amorphous Si0.54Y0.41Nb0.05O0.968N0.568 by ML-HSE06 (remark: a learned potential made the glass) -> predicted electronic gap counting tail states 3.77 eV
trigonal BeAlAsTe in P3m1, Te vacancy hopping, ion charge: 3, path: the easiest by ML-r2SCAN on a learned potential's paths -> E_mig 2.28 eV
monoclinic NbFeNiAs in P21/c by ML-r2SCAN+rVV10 -> bulk elastic modulus 183 GPa
tetragonal ScPd6Sb in P4/mmm by ML-r2SCAN+rVV10 -> bulk elastic modulus 172 GPa
amorphous Si20Ge28Se37Te15 by ML-r2SCAN+D3 (remark: a learned potential made the glass) -> formation energy -0.11 eV atom⁻¹
interface between Mo8P5 and InAs (001) by ML-r2SCAN -> areal energy density of the interface 1.16 J/m^2
monoclinic LaZn11Ge (11-8) in C2/m by ML-r2SCAN -> work function 4.03 eV
CeCo3Mn2 in P6/mmm, (11-21) surface by ML-RPBE -> specific surface energy 1.47 J/m^2
orthorhombic KYMgO3 in Cmcm by ML-r2SCAN+rVV10 -> formation energy -2.94 eV atom⁻¹
monoclinic RbNaHf4O9 in P21 by ML-r2SCAN -> high-frequency relative permittivity 3.62
amorphous Si0.85Hf0.15O1.581N0.279 by ML-r2SCAN+rVV10 (remark: a learned potential made the glass) -> mass density ρ_m 3.31 g/cm³
Cu2CdO4 in C2/m, at 300 K by ML-r2SCAN+U -> k_L (no isotope scattering) 12.6 W/m·K
monoclinic Re5Ti3 in P21/m by ML-r2SCAN -> bulk elastic modulus 271 GPa
Ag3Tc deposited on a-ZrO2 by ML-r2SCAN (remark: a learned potential made the glass; this method failed a lab check) -> effective workfunction Φ_eff 4.07 eV
triclinic K3Li3Zn4F14 in P1 by ML-r2SCAN+U and HSE06 -> high-frequency relative permittivity 2.05
cubic La12Ni6Bi (100) in Im-3 by ML-r2SCAN -> work function 2.74 eV
orthorhombic SnO2 (100) in Pnma by ML-r2SCAN -> meta-GGA (r2SCAN) adsorption energy for *C 4.40 eV
Pt3Si deposited on a-SiO2 by ML-r2SCAN (remark: a learned potential made the glass) -> rigid work of separation 0.35 J/m^2
tetragonal ordered CaSe0.25S0.75 in P4/mmm by ML-HSE06, on the structure from r2SCAN+rVV10 -> ion-clamped dielectric constant from the HSE06 hybrid functional 4.62
R-3c TeO3(0001) on R-3m Sb2Te3(0001) by ML-r2SCAN+rVV10 with HSE06 band edges -> hole barrier from TeO3 into Sb2Te3 -3.01 eV
orthorhombic ordered BaS0.2Se0.8 (103) in Immm, from the bulk band edges by ML-r2SCAN+rVV10 -> ionization energy 4.61 eV
monoclinic Ag2ZnSnSe2S2 (110) in C2 by ML-r2SCAN -> specific surface energy 0.39 J/m^2
monoclinic LiCa4GaAs4 in P21, point defect As_i by ML-r2SCAN with HSE06 band edges (remark: further charges may be stable) -> charge-state transition level (0/-1) referenced to the VBM 0.60 eV
orthorhombic CaBr2·H2O in Pnma, point defect Se_i, defect formation energy minimized over growth conditions by ML-r2SCAN with HSE06 band edges (remark: further charges may be stable) -> ΔH_f (E_F = E_VBM + E_g/2) 2.42 eV